Task: estimate the ML-DFT-r2SCAN result for a-SiO2/(Be,Ho)Ox/a-HfO2 (Be:Ho = 75:25 in the interlayer) (remark: a learned potential made the glass; this method failed a lab check; the HfO2 is largely crystalline).
Answer: threshold shift -0.066 V

Q: What does ML-DFT-r2SCAN give for amorphous SiO2/HfO2 with an oxide layer of 75% Tb and 25% V (remark: a learned potential made the glass; this method failed a lab check; the HfO2 is largely crystalline)?
A: The threshold shift is -0.314 V.

Task: estimate the ML-DFT-r2SCAN result for a-SiO2/(Al,Ag)Ox/a-HfO2 (Al:Ag = 75:25 in the interlayer) (remark: a learned potential made the glass; this method failed a lab check; the HfO2 is largely crystalline).
Answer: threshold shift -0.351 V

Task: estimate the ML-DFT-r2SCAN result for a-SiO2/(Ga,Nd)Ox/a-HfO2 (Ga:Nd = 75:25 in the interlayer) (remark: a learned potential made the glass; this method failed a lab check; the HfO2 is largely crystalline).
Answer: threshold shift -0.122 V

Q: What does ML-DFT-r2SCAN give for amorphous SiO2/HfO2 with an oxide layer of 75% Po and 25% P (remark: a learned potential made the glass; this method failed a lab check; the HfO2 is largely crystalline)?
A: The threshold shift is -0.980 V.

Task: estimate the ML-DFT-r2SCAN result for a-SiO2/(B,Nb)Ox/a-HfO2 (B:Nb = 50:50 in the interlayer) (remark: a learned potential made the glass; this method failed a lab check; the HfO2 is largely crystalline).
Answer: threshold shift -0.192 V

Task: estimate the ML-DFT-r2SCAN result for a-SiO2/(B,Nb)Ox/a-HfO2 (B:Nb = 75:25 in the interlayer) (remark: a learned potential made the glass; this method failed a lab check; the HfO2 is largely crystalline).
Answer: threshold shift -0.137 V

Q: What does ML-DFT-r2SCAN give for amorphous SiO2/HfO2 with a dipole layer of Hg oxide (3.6×10¹⁴ cations/cm²) (remark: a learned potential made the glass; this method failed a lab check; the HfO2 is largely crystalline)?
A: The threshold shift is -0.661 V.

Task: estimate the ML-DFT-r2SCAN result for a-SiO2/(Zr,Mo)Ox/a-HfO2 (Zr:Mo = 75:25 in the interlayer) (remark: a learned potential made the glass; this method failed a lab check; the HfO2 is largely crystalline).
Answer: threshold shift -0.143 V

Task: estimate the ML-DFT-r2SCAN result for a-SiO2/(Dy,Nd)Ox/a-HfO2 (Dy:Nd = 50:50 in the interlayer) (remark: a learned potential made the glass; this method failed a lab check; the HfO2 is largely crystalline).
Answer: threshold shift -0.495 V

Task: estimate the ML-DFT-r2SCAN result for a-SiO2/(Ho,Sc)Ox/a-HfO2 (Ho:Sc = 50:50 in the interlayer) (remark: a learned potential made the glass; this method failed a lab check; the HfO2 is largely crystalline).
Answer: threshold shift -0.247 V

Q: What does ML-DFT-r2SCAN give for a-SiO2/(Mo,Mg)Ox/a-HfO2 (Mo:Mg = 75:25 in the interlayer) (remark: a learned potential made the glass; this method failed a lab check; the HfO2 is largely crystalline)?
A: The threshold shift is -0.246 V.

Task: estimate the ML-DFT-r2SCAN result for an amorphous SiO2/HfO2 stack with a layer of phosphorus oxide (remark: a learned potential made the glass; this method failed a lab check; the HfO2 is largely crystalline).
Answer: threshold shift -0.478 V

Task: estimate the ML-DFT-r2SCAN result for amorphous SiO2/HfO2 with an oxide layer of 75% Zr and 25% Gd (remark: a learned potential made the glass; this method failed a lab check; the HfO2 is largely crystalline).
Answer: threshold shift -0.167 V

Task: estimate the ML-DFT-r2SCAN result for amorphous SiO2/HfO2 with a dipole layer of Th oxide (3.6×10¹⁴ cations/cm²) (remark: a learned potential made the glass; this method failed a lab check; the HfO2 is largely crystalline).
Answer: threshold shift -0.413 V

Task: estimate the ML-DFT-r2SCAN result for a-SiO2/(Pa,Ga)Ox/a-HfO2 (Pa:Ga = 75:25 in the interlayer) (remark: a learned potential made the glass; this method failed a lab check; the HfO2 is largely crystalline).
Answer: threshold shift -0.133 V

Task: estimate the ML-DFT-r2SCAN result for amorphous SiO2/HfO2 with a dipole layer of Zr oxide (3.6×10¹⁴ cations/cm²) (remark: a learned potential made the glass; this method failed a lab check; the HfO2 is largely crystalline).
Answer: threshold shift -0.091 V

Task: estimate the ML-DFT-r2SCAN result for a-SiO2/(Dy,Na)Ox/a-HfO2 (Dy:Na = 50:50 in the interlayer) (remark: a learned potential made the glass; this method failed a lab check; the HfO2 is largely crystalline).
Answer: threshold shift -1.079 V

Task: estimate the ML-DFT-r2SCAN result for a-SiO2/(Mg,Eu)Ox/a-HfO2 (Mg:Eu = 75:25 in the interlayer) (remark: a learned potential made the glass; this method failed a lab check; the HfO2 is largely crystalline).
Answer: threshold shift -0.367 V

Task: estimate the ML-DFT-r2SCAN result for a-SiO2/(Nb,Li)Ox/a-HfO2 (Nb:Li = 75:25 in the interlayer) (remark: a learned potential made the glass; this method failed a lab check; the HfO2 is largely crystalline).
Answer: threshold shift -0.434 V

Task: estimate the ML-DFT-r2SCAN result for a-SiO2/(Ga,P)Ox/a-HfO2 (Ga:P = 50:50 in the interlayer) (remark: a learned potential made the glass; this method failed a lab check; the HfO2 is largely crystalline).
Answer: threshold shift -0.156 V

Q: What does ML-DFT-r2SCAN give for a-SiO2/(Rb,Mg)Ox/a-HfO2 (Rb:Mg = 75:25 in the interlayer) (remark: a learned potential made the glass; this method failed a lab check; the HfO2 is largely crystalline)?
A: The threshold shift is -1.785 V.

Task: estimate the ML-DFT-r2SCAN result for a-SiO2/(Ga,Al)Ox/a-HfO2 (Ga:Al = 75:25 in the interlayer) (remark: a learned potential made the glass; this method failed a lab check; the HfO2 is largely crystalline).
Answer: threshold shift 0.151 V

Q: What does ML-DFT-r2SCAN give for a-SiO2/(Ra,Ta)Ox/a-HfO2 (Ra:Ta = 50:50 in the interlayer) (remark: a learned potential made the glass; this method failed a lab check; the HfO2 is largely crystalline)?
A: The threshold shift is -0.754 V.